Estimates, from a fitted model

For each compound: ML-estimated Young modulus [GPa]; ML-estimated melting point [kelvin]; ML-estimated Debye temperature Θ_D [K]; ML-estimated bulk modulus K [GPa]
MnGaPt2, 130 1503 231 181
Sb2C3 [I-43d], 75 1061 267 44.1
Zn6AgBiS6O26, 73 1035 370 64
Ba2ScTaSe6, 66 1728 215 58
Ta0.5V0.5C, 490 3292 692 310
TeNi4Fe5, 130 1432 320 133
CoP4 [Pnnm], 270 1365 645 136
LiCo, 66 929 352 62
LuV0.7P0.3O4 [I41/amd], 160 1979 421 150
Ce0.82Ho0.18 [R-3m], 36 909 137 22.7
YCrC4, 200 2051 540 136
CdInYTe4, 38 1174 164 31.4
Gd2Bi5Br21 [P-1], 19 632 121 15.7
Hf0.56Nb0.44B2, 558 3404 752 264
Zr0.77Dy0.23Fe2, 170 1742 395 138
CaFe2As1.76P0.24, 79 1450 270 67